Q: What does ML-r2SCAN with HSE06 band edges give for a Mg-on-Cd antisite ($\mathrm{Mg_{Cd}}$) in CdMg$_2$S$_3$ in Fdd2, No. 43 (Δμ at the growth limit of lowest defect ΔH$_f$) (remark: further charges may be stable)?
A: The formation energy with Fermi level in mid gap is 0.0 eV.

Task: estimate the ML-DD-RSH-CAM result for Fe on Li's site in LiCeYS4 in Imma (remark: further charges may be stable).
Answer: transition level above valence band (+1/0) 2.5 eV

Task: estimate the ML-r2SCANh result for LaCu$_3$O$_6$ in R$\bar{3}$m, No. 166.
Answer: electronic permittivity 7.9

Q: What does ML-r2SCAN+rVV10 give for amorphous Al68Si32 oxynitride with 42% N (remark: a learned potential made the glass)?
A: The Young's modulus is 183 GPa.